Estimates for ideal, clean interfaces

## trigonal GaPO4 (0001) grown on rhombohedral IrF3 (0001)
ML-predicted r2SCAN+rVV10 results
work of separation: 1.9 J/m^2

## hexagonal CuS (0001) grown on cubic K2O (111)
ML-predicted r2SCAN+rVV10 results
remark: this method failed a lab check: work of separation
work of separation: 0.7 J/m^2

## P21/m ZrTe3(001) on P63/mmc BaAgP(0001)
ML-predicted r2SCAN+rVV10 results
remark: this method failed a lab check: work of separation
work of separation: 0.8 J/m^2

## orthorhombic SrN6 (001) grown on trigonal Te (10-10)
ML-predicted r2SCAN+rVV10 results
work of separation: 0.2 J/m^2